At the ML-r2SCAN level, MnSnP2 [I-42d, tetragonal] shows an average electron effective mass of 0.66 m₀.
At the ML-r2SCAN level, Na6Li3HfCuO8 [C2/m] shows an average electron effective mass of 4.2 m₀.
At the ML-r²SCAN+rVV10 level, Tl2YInCl6 [P31m, trigonal] shows an average electron effective mass of 0.95 m₀.
According to ML-r²SCAN+rVV10, Sr4La8Sn3Pb3S24 [P2/m] has an average electron effective mass of 0.90 m₀.
According to ML-r2SCAN, BeCdSn2As4 [I-4, tetragonal] has an average electron effective mass of 0.067 m₀.
According to ML-r2SCAN, BaGaSnH [P3m1] has an average electron effective mass of 0.124 m₀.
At the ML-r2SCAN level, Ho(OH)O [P21/m, monoclinic] shows an average electron effective mass of 0.49 m₀.
At the ML-r²SCAN+rVV10 level, MgAg2Sn2I8 [I-42m, tetragonal] shows an average electron effective mass of 0.61 m₀.
At the ML-r²SCAN+rVV10 level, C10H9BO4 [P-1, triclinic] shows an average electron effective mass of 4.8 m₀.
According to ML-r²SCAN+rVV10, RbNaZrS3 [C2/c, monoclinic] has an average electron effective mass of 1.30 m₀.
At the ML-r2SCAN level, Li2CrO4 [R3c, rhombohedral] shows an average electron effective mass of 11.9 m₀.
At the ML-r²SCAN+rVV10 level, elpasolite Cs2NaTbCl6 shows an average electron effective mass of 1.83 m₀.